lanthanum hafnium oxide (La2Hf2O7) (Fd-3m), neutral V_O center, O-rich limit; ML-DFT (r2SCAN); formation energy 6.8 eV